Predictions of a model fitted to DFT for possibly hypothetical materials.

Q: What does ML-DFT (r2SCAN) give for the (112) surface of Rb2PtS2 (Immm, No. 71)?
A: The surface formation energy is 0.4 J/m².

Task: estimate the ML-DFT (r2SCAN) result for Y2Mg3Cu9 (C222).
Answer: compression modulus 92 GPa

Q: What does ML-r²SCAN+rVV10 give for a-Ga29Ge40Te31 (at.%) (remark: a learned potential made the glass)?
A: The formation energy per atom is -0.1 eV per atom.

Q: What does ML-DFT (r2SCAN) give for Zn in the Ir matrix (T = 500 K)?
A: The free energy of solute segregation to grain boundaries is -0.3 eV.

Task: estimate the ML-DFT (r2SCAN) result for S2PdN (P63/mmc).
Answer: shear modulus μ 12 GPa

Q: What does ML-DFT (r2SCAN) give for the (001) surface of HfTa2W4 (I4/mmm, No. 139)?
A: The sulfur adsorption energy calculated with the r²SCAN functional is -3.8 eV.

Task: estimate the ML model of the study of adsorption in HSE06 (starting from r²SCAN+rVV10's structures) result for the (10-11) surface of TiSc6S8 (R-3).
Answer: ΔE_ads(CO) at the HSE06 level -1.3 eV

Q: What does ML-DFT (r2SCAN) give for the (010) surface of Rb2Ca2Pt2O7 (P-1)?
A: The E_vac − E_VBM is 1.9 eV.

Task: estimate the ML-r²SCAN+rVV10 result for Ru2Tc(NH3)10Cl10 (C2/m).
Answer: formation energy from the elements -0.6 eV per atom

Q: What does ML-r²SCAN+rVV10 give for indium (101)/single-layer tin monoxide?
A: The unrelaxed W_sep is 0.4 J/m².

Q: What does ML-DFT (r2SCAN) give for ScLaZn2Si2 (P-3m1)?
A: The formation energy from the elements is -0.7 eV per atom.

Task: estimate the ML-DFT (r2SCAN) result for CaAgRhF6 (P42nm, No. 102).
Answer: average electron effective mass 5 m₀

Q: What does ML-r²SCAN+rVV10 give for the interface between palladium (001) and nickel disilicide (111) (remark: this method failed a lab check)?
A: The interfacial cleavage energy is 4.2 J/m².

Task: estimate the ML-DFT (r2SCAN) result for a dilute Mn solute in La (Fm-3m).
Answer: dissolution energy from the elemental solute 0.6 eV

Task: estimate the ML-r²SCAN+rVV10 with HSE06 band edges result for hexagonal tungsten disulfide (0001) covered by hexagonal lithium arsenide (0001).
Answer: hole barrier from Li3As into WS2 1.1 eV

Task: estimate the ML-DFT (r2SCAN) result for Y5Co2Zn (I4/mcm, No. 140).
Answer: Drude plasma frequency 1.8 eV

Q: What does ML-DFT (r2SCAN) give for Sr8Ni2Ag (R-3m, No. 166)?
A: The shear modulus μ is 8 GPa.

Task: estimate the ML-RPBE result for the (111) surface of AgBi2S4 (Fd-3m).
Answer: energy of oxygen adsorption with the revised Perdew–Burke–Ernzerhof (RPBE) functional 1.5 eV

Q: What does ML-hybrid DFT (HSE06) give for FeCdTiO4 (Cmcm, No. 63)?
A: The estimated bandgap energy is 2.0 eV.

Q: What does ML-r²SCAN+rVV10 give for tin (100)/single-layer MoSi2N4?
A: The unrelaxed W_sep is 0.3 J/m².

Task: estimate the ML-DFT (r2SCAN) result for the (10-1) surface of Pb2YSbO6 (C2/c, No. 15).
Answer: E_vac − E_VBM 5.4 eV

Task: estimate the ML-r²SCAN with hybrid band edges result for the amorphous Nb0.9In0.1O2.4/single-layer molybdenum diselenide interface (remark: a learned potential made the glass; this method failed a lab check).
Answer: electron barrier from MoSe2 into Nb0.9In0.1O2.4 -0.1 eV

Task: estimate the ML-DFT (r2SCAN) result for a dilute solid solution of tellurium in nickel (Ni).
Answer: dissolution energy from the elemental solute 0.7 eV

Task: estimate the ML-DFT (r2SCAN) result for Y6Al10Ga18Ir (Amm2, No. 38).
Answer: Drude plasma frequency 3.4 eV